Neural-network predictions for materials that may not exist (not calculations):

Calculations on Fe4Cr2S9 (space group P-3c1) with ML-r2SCAN+U yield a constant-volume specific heat (Cv, 298 K) of 0.548 J/(g K).